Machine-learning estimates for possibly hypothetical materials:

Calculations on rhombohedral Cr3Al2NiS8 (R3m) with ML-HSE yield an estimated bandgap of 1.52 eV.
With ML-r2SCAN with hybrid band edges, we obtain for the a-Ga0.8Mg0.2O1.02N0.25/ML tungsten diselenide interface (remark: a learned potential made the glass; this method failed a lab check) an electron tunneling barrier of -0.01 eV.